Learned estimates of DFT results (not first-principles results).

HfCu₂Se₂S (space group C2/m), (100) facet, from the bulk band edges; ML-HSE; E_vac − E_VBM 5.36 eV